At the ML-r2SCAN+rVV10 level, the hexagonal La(0001)/cubic ErAuSn(110) interface (remark: this method failed a lab check) shows a work of separation of 2.18 J/m².
According to ML-r2SCAN+rVV10, the cubic ScAl$_3$(111)/tetragonal MnPd(110) interface (remark: this method failed a lab check) has a work of separation of 3.13 J/m².
At the ML-r2SCAN+rVV10 level, Im-3m Nb(100) on Pcca BiGaO3(010) (remark: this method failed a lab check) shows a work of separation of 2.08 J/m².
At the ML-r2SCAN+rVV10 level, the CsCl-type TbZn(110)/tetragonal SrO$_2$(001) interface (remark: this method failed a lab check) shows a work of separation of 6.29 J/m².
At the ML-r2SCAN+rVV10 level, the orthorhombic PdS$_2$(001)/rhombohedral AgInO$_2$(0001) interface (remark: this method failed a lab check) shows a work of separation of 0.95 J/m².
According to ML-r2SCAN+rVV10, the TaN(10$\bar{1}$0) (P$\bar{6}$2m)/tetragonal BiOF(001) interface (remark: this method failed a lab check) has a work of separation of 1.95 J/m².
At the ML-r2SCAN+rVV10 level, the cubic ZrO$_2$(111)/orthorhombic InS(100) interface (remark: this method failed a lab check) shows a work of separation of 0.44 J/m².
According to ML-r2SCAN+rVV10, the hexagonal Cr$_2$AlC(0001)/rhombohedral Ni$_3$S$_2$(10$\bar{1}$1) interface (remark: this method failed a lab check) has a work of separation of 3.48 J/m².
At the ML-r2SCAN+rVV10 level, Pnma Cr3C(010) on Pnma BaH2(011) (remark: this method failed a lab check) shows a work of separation of 2.31 J/m².
According to ML-r2SCAN+rVV10, the cubic LiCl(100)/tetragonal CsAgO(110) interface (remark: this method failed a lab check) has a work of separation of 0.31 J/m².
According to ML-r2SCAN+rVV10, the tetragonal CrO$_2$(100)/rock-salt NiO(100) interface (remark: this method failed a lab check) has a work of separation of 1.43 J/m².
According to ML-r2SCAN+rVV10, P4/nmm LaSF(001) on I4/m Ba2CaWO6(110) (remark: this method failed a lab check) has a work of separation of 1.04 J/m².
At the ML-r2SCAN+rVV10 level, the tetragonal InGaP$_2$(100) [zincblende (110)]/orthorhombic AgCu$_2$PS$_4$(010) interface (remark: this method failed a lab check) shows a work of separation of 0.62 J/m².
At the ML-r2SCAN+rVV10 level, the cubic TmMg(100)/α-Pa(110) interface (remark: this method failed a lab check) shows a work of separation of 2.34 J/m².
At the ML-r2SCAN+rVV10 level, the fcc Au(111)/PbFCl-type LaSF(101) interface, lattice match 2 (remark: this method failed a lab check) shows a work of separation of 0.90 J/m².
According to ML-r2SCAN+rVV10, the trigonal PtSe$_2$(0001)/zircon-type GdVO$_4$(100) interface (remark: this method failed a lab check) has a work of separation of 0.36 J/m².
At the ML-r2SCAN+rVV10 level, Fm-3m ScSe(100) on Fd-3m PrMg2(110) (remark: this method failed a lab check) shows a work of separation of 1.24 J/m².
According to ML-r2SCAN+rVV10, the monazite NdPO$_4$(001)/fluorite CaF$_2$(111) interface (remark: this method failed a lab check) has a work of separation of 0.83 J/m².
According to ML-r2SCAN+rVV10, the α-BiTaO$_4$(010)/L12 NbIr$_3$(111) interface (remark: this method failed a lab check) has a work of separation of 1.45 J/m².
At the ML-r2SCAN+rVV10 level, the orthorhombic Pd$_7$Se$_4$(100)/tetragonal BaTiO$_3$(100) interface (remark: this method failed a lab check) shows a work of separation of 1.18 J/m².
According to ML-r2SCAN+rVV10, the trigonal CaMg$_2$As$_2$(0001)/orthorhombic Au$_2$O$_3$(100) interface (remark: this method failed a lab check) has a work of separation of 3.21 J/m².
According to ML-r2SCAN+rVV10, the cubic ScPdSb(110)/cubic GaP(110) interface (remark: this method failed a lab check) has a work of separation of 1.25 J/m².
At the ML-r2SCAN+rVV10 level, the trigonal TiS$_2$(0001)/Ba$_2$ZrTiS$_6$(110) (I4mm) [perovskite (100)] interface (remark: this method failed a lab check) shows a work of separation of 0.47 J/m².
At the ML-r2SCAN+rVV10 level, the fcc Pt(111)/hexagonal MnTe(0001) interface (remark: this method failed a lab check) shows a work of separation of 2.15 J/m².